Estimates, from a fitted model

For each compound: ML-estimated refraction index; ML-estimated energy gap [electron-volts]; ML-estimated energy of formation [eV atom⁻¹]
TeS₂ = 3.11 1.82 0.00
LiZnF₃ = 1.47 7.84 -2.86
Ni₂Cu(AsS₄)₂ = 2.94 1.08 -0.29
Al₂Zn₃Ge₃O₁₂ = 1.85 5.01 -2.36
InRhO3 = 2.83 1.66 -1.42
DyAgSe₂ = 2.83 1.76 -1.36
Na₂B₃TaO₈ [P2₁/c] = 1.69 4.31 -2.69
BaMg₂In₂N₄ = 2.56 1.86 -0.59
Mn3SiSnO10 = 2.41 1.79 -2.08
CuAg₄Br₂O₂ [Pmna] = 2.43 1.38 -0.45
B₂Ir₂O₇ = 2.45 1.50 -1.64
KSCP = 1.93 3.30 -0.35
Ca₀.₃Sr₀.₀₀₇₉Ba₀.₀₇₁₁Pb₀.₆₂₁F₂ = 1.69 5.53 -3.02
Cs2Y2B2O7 = 1.73 5.69 -3.11
K₂Ni₂(MoO₄)₃ = 1.83 2.65 -1.93
ordered Hf₀.₆Ti₀.₄SrO₃ = 2.14 3.61 -3.59